Approximate values from a learned model:

Compound & Space group & Functional & Result \\
\hline
Ta8C & P4_2/mnm & ML-r2SCAN & ε2^inter(3 eV) 17 \\
SrScBO4 & P2_1/m & ML-HSE06 & estimated direct gap Eg^dir 5.7 eV \\
ThCoSi3 & I4mm & ML-r2SCAN & largest principal plasma frequency 4.1 eV \\
Lu3MgIn3CoPd & P6_3mc & ML-r2SCAN & maximum spin moment within an atomic sphere 1.3 μ_B \\
Mg7Fe7F34 & P-1 & ML-r2SCAN+U & CB1–CB2 separation within the CBM spin channel 0.0 eV \\
PaScCuP3 & R3m & ML-r2SCAN & elastic modulus c11 196 GPa \\
Mg3Rh4Bi & R-3m & ML-r2SCAN & 650 nm reflectance 57 % \\
MgPd4Ga3 & R3 & ML-r2SCAN & ρλ product along the least favorable axis 14 ×10⁻¹⁶ Ω m² \\
Eu3BO6 & P-1 & ML-HSE06 & optical polarizability 15 Å³ per formula unit \\
Li2La2Al4InPt & P4/mbm & ML-r2SCAN & elastic modulus c44 58 GPa \\
Cs2LiNbSe4 & Fddd & ML-DD-r2SCANH with spin-orbit coupling & lowest direct band-to-band transition energy minus band gap in DD-r2SCANH 0.02 eV \\
La2MgRu2 & P4/mbm & ML-r2SCAN & density of states at the Fermi level 0.46 per eV per atom \\